Task: estimate the ML-r²SCAN+rVV10 with HSE06 band edges result for monolayer ZrSe3 on Pb(111) (remark: this method failed a lab check).
Answer: n-SBH 0.41 eV

Task: estimate the ML-DFT-r2SCAN result for Ti6CrIr5 (Cmmm, no. 65).
Answer: G 91 GPa

Q: What does ML-r²SCAN+U give for NiIrF6 (P-31c, no. 163)?
A: The G is 33.3 GPa.

Task: estimate the ML-DFT-r2SCAN result for TiCa4B8 (I4/mmm, no. 139).
Answer: formation energy per atom -0.32 eV atom⁻¹